Machine-learned estimates follow: all values approximate what the named method would give, and none is a calculation or measurement. Some random noise has been added.

With the ML-r2SCAN functional, the relaxed separation energy per unit area for Ta(110) bonded to AlF3(11-20) (rhombohedral trifluoride structure) with 10.1 atoms of B per square nanometre in between (remark: not checked against measurements) works out to 0.1 J/m2.
The ML-HSE06 functional places the pair binding energy (energy of the isolated neutral defects minus that of the neutral pair) for S at a site normally held by O and Ca occupying one Al site on neighbouring sites in Al2O3 (R-3c) at about 0.1 eV.
Result for monolayer WS2 with a single Ag adatom sitting right next to an added N atom on top of the layer (remark: all defects neutral), ML-HSE06 level, defect-defect binding energy: about 1.35 eV.
The ML-HSE06 association energy (energy released on pairing, with all species neutral) for one Hf atom in place of a host Ge atom adjacent to O at an interstitial site in Ge (Fd-3m) is 2.2 eV.
The table lists the ML-r2SCAN interface segregation energy (lowest-energy interface site minus semiconductor bulk site) for an extra Ti atom between lattice sites located at the Si(001)/amorphous HfSiO4 boundary (remark: an idealized interface; a learned potential made the glass) as -0.37 eV.
Question: For the nearest-neighbour pair of the Ag adatom and substitutional Si on the Mo site in monolayer MoS2, what is the defect-pair binding energy (all species neutral, positive for attraction) in ML-HSE06? Answer: 2.1 eV.
The ML-r2SCAN+rVV10 result for the relaxed separation work (lower of the values for leaving the impurity on the film or on the substrate) of the Au(111)/CeO2(110) (fluorite structure) interface after the addition of 2.4 atoms/nm² of C (remark: this method failed a lab check: a work of adhesion's change between two substrates) is 1.1 J/m2.
With ML-HSE06, the neutral binding energy (referenced to the two isolated neutral defects, positive if pairing is favoured) for the Mn interstitial as a nearest neighbour of As occupying one N site in GaN (P63mc) is 1.2 eV.
Density functional theory with ML-HSE06 puts the neutral complex binding energy for α-Al2O3 containing the Mn_i defect and Re at a site normally held by Al as nearest neighbours at 2.3 eV.
For Mo-ended SrMoO3(001) (cubic perovskite structure) coated with Mo(110), with 4.8 atoms of O per square nanometre at the boundary (remark: not checked against measurements), the ML-r2SCAN relaxed separation energy per unit area is 1.46 J/m2.
In the case of a single Cu atom replacing B with the Nb_i defect as its nearest neighbour in cubic BN, the neutral-pair binding energy from ML-HSE06 is 5.2 eV.
ML-HSE06 puts the complex binding energy (sum of the two neutral formation energies minus that of the neutral pair) for La substituting for Si paired with the S interstitial at nearest-neighbour distance in SiGe, ordered as zinc blende (the real alloy is random) at 1.79 eV.
[ML-HSE06] The binding energy for the W-on-Ge substitution directly beside substitutional Au on the Ge site in SiGe (F-43m) (remark: all defects neutral) is 0.75 eV.
Turning to a vacancy with one Al on neighbouring lattice sites in Ge (Fd-3m) after capturing the W interstitial, the ML-HSE06 incremental binding energy (separate cluster and interstitial minus the combined complex, all neutral) amounts to 2.9 eV.
What does ML-HSE06 give for the pairwise binding energy of the F_C substitutional defect immediately neighbouring the Ti-on-Si substitution in SiC (P63mc) (remark: all defects neutral)? 1.4 eV.
Based on ML-r2SCAN, the segregation energy per atom (most stable interface position minus a position inside the semiconductor) for the S_i defect at the buried interface of Mo-covered SiGe(001) (remark: an idealized interface) is estimated at -2.9 eV.
We consider a vacancy on the Ge sublattice as a nearest neighbour of the Ta interstitial in SiGe, ordered as zinc blende (the real alloy is random) (remark: all defects neutral), for which the ML-HSE06 pairwise binding energy is about 2.60 eV.
System: the S_i defect in the first coordination shell of Ca at a site normally held by Ge in germanium (remark: all defects neutral); functional: ML-HSE06; pair binding energy: 1.9 eV.
